Surrogate-model predictions

Within ML-estimated r²SCAN+rVV10, P6_3/mmc Ti3SiC2 (0001) covered by Fd-3m LuIr2 (110) is found to have an ideal work of separation of 5.5 J/m2. Pnma Ca2GeO4 (100) covered by Im-3m Li (100) was studied in ML-estimated r²SCAN+rVV10 (remark: this method failed a lab check: work of separation), where its ideal work of separation equals 1.1 J/m2. Fm-3m TiC (100) covered by Cmcm CaAg (010) was studied in ML-estimated r²SCAN+rVV10, where its ideal work of separation equals 1.6 J/m2. Within ML-estimated r²SCAN+rVV10, P-3m1 La2O2S (01-11) covered by Pm-3m ScPd3 (100) (remark: this method failed a lab check: work of separation) is found to have an ideal work of separation of 1.6 J/m2. Within ML-estimated r²SCAN+rVV10, R-3m Bi4Se3 (0001) covered by Fm-3m NbC (100) is found to have an ideal work of separation of 0.7 J/m2. Within ML-estimated r²SCAN+rVV10, V (110) deposited on W-terminated CuAl2-type W2B (001) (remark: this method has passed no lab check, and failed one on pairs that react) is found to have an ideal work of separation of 6.1 J/m2. P6_3/mmc Ti3Al (10-10) covered by I4/mcm TiSb2 (112) was studied in ML-estimated r²SCAN+rVV10, where its ideal work of separation equals 3.2 J/m2. Within ML-estimated r²SCAN+rVV10, Fm-3m LiCl (100) covered by Pm-3m NdCd (100) (remark: this method failed a lab check: work of separation) is found to have an ideal work of separation of 0.5 J/m2. Within ML-estimated r²SCAN+rVV10, R-3 Te4O9 (0001) covered by P-3m1 TiSe2 (0001) (remark: this method failed a lab check: work of separation) is found to have an ideal work of separation of 0.3 J/m2. Cmcm ZrSi2 (010) covered by Fm-3m Al (110) was studied in ML-estimated r²SCAN+rVV10, where its ideal work of separation equals 2.3 J/m2. Within ML-estimated r²SCAN+rVV10, Pm-3n Nb3Te (111) covered by Fm-3m Pd (111) is found to have an ideal work of separation of 4.5 J/m2. Fd-3m Bi2Ir2O7(111) on R-3m RbNdSe2(0001) was studied in ML-estimated r²SCAN+rVV10 (remark: this method failed a lab check: work of separation), where its ideal work of separation equals 0.6 J/m2.